# Estimates from a network trained on simulations for materials that may not exist (not simulated directly)

Q: What does ML-r²SCAN+rVV10 with HSE06 band edges give for P63/mmc Ti2GaC(0001) on R-3c Ga2O3(0001) (remark: this method failed a lab check)?
A: The electron barrier is 0.1 eV.

Q: What does ML-DFT-r2SCAN give for Y2CoIn6 in Cmmm?
A: The predicted band gap is 0.0 eV.

Task: estimate the ML-DFT-r2SCAN result for 68Bi₂O₃·32B₂O₃ glass (remark: a learned potential made the glass).
Answer: static dielectric constant 21

Q: What does ML-DFT-r2SCAN give for the (100) surface of NbV3O10 in I4/mmm (from the bulk band edges)?
A: The ionization potential is 7.3 eV.

Q: What does ML-HSE06+SOC give for an In0.5Al0.3125Ga0.1875As/Cd0.625Mg0.375S0.0625Se0.9375 heterostructure, strained to Zn0.25Cd0.75Se (001) (remark: this method failed a lab check)?
A: The electron barrier from the first layer into the second is 0.1 eV.

Q: What does an ML model of the study of a defect (r²SCAN, against HSE06's band edges) give for strontium in an interstitial position in Ga2Al3Ge10P5 in Pmm2 (remark: further charges may be stable)?
A: The defect's formation energy in mid-gap, under the growth that favours it is 4.0 eV.

Q: What does ML-DFT-HSE06 give for CuMnVO4 in P-1?
A: The electronic permittivity is 5.1.

Task: estimate the ML-r²SCAN and HSE06 result for Ba3Sc2H2O5 in I4/mmm.
Answer: electronic permittivity 3.9

Q: What does ML-r²SCAN on a learned potential's paths give for neodymium vacancy diffusion in A-Nd2O3 (ion charge: 3, path: the easiest)?
A: The migration barrier is 2.5 eV.

Task: estimate the ML-DFT-r2SCAN result for PtCo2Zr in I-4m2.
Answer: predicted band gap 0.0 eV

Q: What does ML-r²SCAN with HSE06 band edges give for a chlorine dopant on an oxygen site in Sr2RhTaO6 in I4/m (growth conditions giving the lowest defect formation energy) (remark: further charges may be stable)?
A: The formation energy with Fermi level in mid gap is 2.8 eV.

Task: estimate the ML-r²SCAN+rVV10 result for BiScBr in P4/nmm.
Answer: bulk modulus 29 GPa

Task: estimate the ML-DFT-r2SCAN result for NaBa3SbO6 in R-3c (remark: without LO-TO splitting).
Answer: highest zone-center phonon 596 cm-1

Q: What does ML-r²SCAN+rVV10 give for Cd5P2I4 in P21?
A: The formation energy is -0.5 eV/atom.

Task: estimate the ML-DFT-r2SCAN result for MnSi on AlGaN2(10-10).
Answer: interface energy 2.8 J/m²

Task: estimate the ML-r²SCAN+rVV10 result for ZnGa2O4(100) [Fd-3m]/Ba2ZnO3(001) [C2/c] (remark: this method failed a lab check).
Answer: work of separation 2.0 J/m²